# Properties predicted by machine learning for materials that may not exist

We ran ML-r2SCAN+rVV10 on the Ge(SO₃)₂(110) surface (space group P2₁/c, #14) and found that its surface energy is 0.70 J/m2.
We ran ML-r2SCAN on MoW deposited on a-ZrO₂, interfacial oxygen 7 nm⁻² (remark: a learned potential made the glass) and found that its unrelaxed work of separation is 2.91 J/m².
When the (3-2-12) surface of NiIn2 (space group R3) is calculated with ML-r2SCAN, the work function is 4.23 eV.
We ran ML-r2SCAN on Ge/Fe site exchange in Fe₃GeC₂ (space group I4/mcm, #140) (charge: 0) and found that its energy to exchange two nearby atoms is 2.61 eV.
We ran ML-r2SCAN+rVV10 on amorphous 43.3TiO₂-39.8ZrO₂-11.7La₂O₃-5.3Nb₂O₅ (mol%) (remark: a learned potential made the glass) and found that its density is 5.11 g/cm³.
When Ru₂ZrGe (space group Fm3̄m, #225) is calculated with ML-r2SCAN (remark: without LO-TO splitting), the top optical phonon is 221 cm-1.
We ran ML-HSE06 on V_Te in chalcopyrite silver gallium ditelluride (remark: further charges may be stable) and found that its transition level above valence band (0/-1) is 0.68 eV.
We ran ML-HSE06 on RbBa₄Ge₄ClO₁₆ (space group Pca2₁, #29) and found that its predicted band gap is 4.86 eV.
We ran ML-r2SCAN+U on V₃Mo(PO₄)₆ (space group R3, #146) and found that its bulk modulus is 62 GPa.
When Rb₃As₂F₉ (space group P3̄m1, #164) is calculated with ML-r2SCAN, the mean electron mass is 1.34 m_e.
We ran ML-r2SCAN+rVV10 with HSE06 band edges on the monolayer arsenene/gallium(010) interface (remark: this method failed a lab check) and found that its electron barrier is 0.72 eV.
We ran ML-HSE06+SOC on AlAs₀.₅₆₂₅P₀.₄₃₇₅/Al₀.₉₃₇₅Ga₀.₀₆₂₅As on In₀.₁₂₅Ga₀.₈₇₅As(001) (remark: this method failed a lab check) and found that its electron barrier from the first layer into the second is 0.26 eV.
We ran ML-G0W0 with spin-orbit coupling on La₃Re₅O₂₂ (space group R3̄, #148) and found that its predicted band gap is 6.27 eV.
We ran ML-r2SCAN on Y₄AuC₂Bi (space group P6̄m2, #187) and found that its energy of formation is -0.68 eV/atom.
When monolayer BiOI on Y(0001) is calculated with ML-r2SCAN+rVV10, the unrelaxed work of separation is 1.30 J/m².
We ran ML-r2SCAN on the (201) surface of Ca2UPuN4 (space group C222) and found that its adsorption energy of F by r2SCAN is -2.65 eV.